compound	space group	system	theory	result
YCo2Rh3	Pca21	(211) surface	ML-RPBE	E_ad of C using RPBE 1.3 eV
Ga3Se2S3	Immm, orthorhombic	(011) face	ML-RPBE	E_ad of N using RPBE 1.7 eV
C13H10N2O3	P-1	(1-21) surface	ML-RPBE	RPBE-calculated adsorption energy E_ads for CO 0.0 eV
Ni9ZnRh2	P4/mmm, tetragonal	(113) face	an ML model of the study of adsorption in HSE06 (starting from r2SCAN's structures)	E_ads of CO (HSE06) -1.9 eV
Zr3SiB	Cmcm, orthorhombic	(130) face	ML-RPBE	E_ad of Cl using RPBE -2.6 eV
Zr7Mn9SiB28	Imm2, orthorhombic	(010) face	ML-r2SCAN	E_ad of F using r²SCAN -1.3 eV
Cs9Os4O21	P1, triclinic	(11-2) face	an ML model of the study of adsorption in HSE06 (starting from r2SCAN's structures)	HSE06 adsorption energy of H -2.0 eV
Ba2Cd3	Cmcm, orthorhombic	(010) face	an ML model of the study of adsorption in HSE06 (starting from r2SCAN's structures)	HSE06 adsorption energy of Cl -2.5 eV
Ca2AlSbO6	R-3, rhombohedral	(101) face	ML-RPBE	E_ad of H using RPBE 0.1 eV
LiCuSe2	P21/c	(102) surface	an ML model of the study of adsorption in HSE06 (starting from r2SCAN+D4's structures)	E_ads of CO (HSE06) -0.4 eV
Ga6ReBi2	P-62m, hexagonal	(10-10) face	ML-RPBE	E_ad of H using RPBE 0.0 eV
Ni2Si3	Pnma	(100) surface	ML-RPBE	RPBE-calculated adsorption energy E_ads for OH -0.6 eV
Sr4ZnO5	R-3m, rhombohedral	(10-110) face	ML-RPBE	E_ad of N using RPBE 2.1 eV
La2BC	C2/m, monoclinic	(10-1) face	ML-r2SCAN	E_ad of O using r²SCAN -3.0 eV
CBi2	P2	(10-1) surface	ML-RPBE	E_ad of H using RPBE 0.4 eV
MnNiSb2S2	P-1, triclinic	(100) face	ML-r2SCAN	energy of adsorption of COOH (r²SCAN meta-GGA) -0.4 eV